# Surrogate-model predictions for possibly hypothetical materials (not first-principles results)

GaGe metallic glass (atomic ratio Ga:Ge = 78:22) by ML-r²SCAN+rVV10 (remark: a learned potential made the glass) → gravimetric density 5.65 g/cm³
Ti<sub>2</sub>GeO<sub>6</sub> (Ibam, #72) by ML-r²SCANh → low-frequency dielectric constant 6.6
K2SrPuF8 (P-1), Sr vacancy, in the growth that favours it most by ML-r²SCAN with HSE06 band edges (remark: further charges may be stable) → defect formation energy with E<sub>F</sub> halfway between the VBM and CBM 2.13 eV
a-ZrN (atomic ratio Zr:N = 85:15) by ML-DFT (r2SCAN) (remark: a learned potential made the glass; the modulus is about 15% above a fully relaxed glass's) → modulus of elasticity 92 GPa
BiCdBaK<sub>2</sub>Sb (Pmm2, #25) by ML-r²SCAN+rVV10 → effective mass of a hole (m*<sub>h</sub>) 0.47 m_e
Y3ScO6 (Cmc21), Y migration by the vacancy mechanism, charge: 3, path: the easiest by ML-HSE06 on a learned potential's paths → E<sub>m</sub> 2.00 eV
MgSSe (Se content 56.25%)/GaAsSb (Sb content 12.5%) heterojunction, strained to AlAs<sub>0.875</sub>Sb<sub>0.125</sub> (001) by ML-HSE06 + spin-orbit coupling (remark: this method failed a lab check) → CBM of GaAs<sub>0.875</sub>Sb<sub>0.125</sub> relative to MgS<sub>0.4375</sub>Se<sub>0.5625</sub> -0.58 eV
P4/mmm PdHg(101) on C2/m AlNbO4(20-1) by ML-r²SCAN+rVV10 (remark: this method failed a lab check) → work of separation (WoS) 0.64 J m⁻²
Tb<sub>16</sub>LiSb<sub>15</sub> (Im-3m, #229), (310)-oriented surface by ML-DFT (PBEsol) → specific surface energy 0.82 J m⁻²
SiNiGeIr<sub>5</sub> (P-3m1, #164) by ML-DFT (r2SCAN) → ΔE<sub>f</sub> -0.22 eV atom⁻¹
SrAg3BiC5O9 (Cm), Ag migration by the vacancy mechanism, charge: 1, path: the easiest by ML-r²SCAN on a learned potential's paths → E<sub>m</sub> 0.41 eV
a-Zn–Si–Ga–Zr–O (23.3 at.% Zn, 13.3 at.% Si, 2.9 at.% Ga, 2.1 at.% Zr and 58.4 at.% O) by ML-r²SCAN+rVV10 (remark: a learned potential made the glass) → modulus of elasticity 85 GPa